Machine-learning estimates, not calculations

baddeleyite (ZrO2), O atom occupying a Zr site next to substitutional Zn on the Zr sublattice by surrogate HSE06 (remark: shallow levels aren't counted) => E_C − ε(-2/-3) 1.64 eV
zinc-blende GaSb, extra, interstitial Cr atom beside a Be_i interstitial by estimated HSE06 (remark: shallow levels aren't counted) => ε(+2/+1) referenced to the valence band edge 0.28 eV
monoclinic HfO2, one N atom in place of a host O atom paired with P on the Hf sublattice at nearest-neighbour distance by ML-predicted HSE06 => neutral-state association energy 3.78 eV
4H-SiC, Bi occupying one C site in the first coordination shell of Co at an interstitial site by ML-predicted HSE06 (remark: shallow levels aren't counted) => transition level above valence band (+1/0) 2.04 eV
α-Al2O3 [R-3c], Be_Al-Mn_Al pair by surrogate HSE06 (remark: shallow levels aren't counted) => thermodynamic 0/-1 level above the valence band 2.71 eV
HfZrO4 [Pc], substitutional Re on the Zr sublattice next to a Na atom at an interstitial site, an ordered alloy by ML-predicted HSE06 => fixed-charge binding energy for Re_Zr(0) + Na_i(+1) → Re_Zr–Na_i(+1) 0.17 eV
rutile GeO2 [P42/mnm], Zr occupying one Ge site with a single Si atom replacing Ge as its nearest neighbour by ML-estimated HSE06 => energy released by the reaction Si_Ge(0) + Zr_Ge(0) → Si_Ge–Zr_Ge(0) 0.08 eV
α-quartz SiO2, Br_O-S_O pair by estimated HSE06 => pair binding energy (Br_O(-1) + S_O(0) → Br_O–S_O(-1)) 0.6 eV
β-Ga2O3 [C2/m], interstitial Co beside Ti in place of one Ga atom by ML-predicted HSE06 => binding energy (positive if they attract) (between neutral defects) 0 eV
CuAu-I ordered InGaAs2 [P-4m2], nearest-neighbor pair of phosphorus on the indium site and germanium in place of one indium atom, an ordered alloy by ML-estimated HSE06 => complex binding energy, Ge_In(+1) + P_In(+1) → Ge_In–P_In(+2) -0.19 eV
wurtzite AlN [P63mc], Br on N's site next to interstitial Al by ML-predicted HSE06 (remark: shallow levels aren't counted) => E(0/-1) − E_VBM 5.07 eV
Ge-I, As_Ge-Mg_Ge pair by estimated HSE06 => binding energy with pair and constituents neutral 1.77 eV
InGaZnO4 [P2/m], Al on the Zn sublattice directly beside substitutional Hf on the Ga site, an ordered alloy by ML-HSE06 => binding energy for all-neutral constituents -0.22 eV
Si-I, complex of a single Ge atom replacing Si and one Ag atom in place of a host Si atom at nearest-neighbour separation by ML-estimated HSE06 => neutral complex dissociation energy 0.11 eV
rutile TiO2 [P42/mnm], Al on Ti's site next to interstitial Li by surrogate HSE06 (remark: shallow levels aren't counted) => ε(+1/0) above the valence band maximum 0.35 eV
2H-MoS2 [P63/mmc], nearest-neighbor pair of the S vacancy and substitutional Ag on the Mo sublattice by ML-predicted HSE06 (remark: shallow levels aren't counted) => ε(-1/-2) referenced to the valence band edge 0.89 eV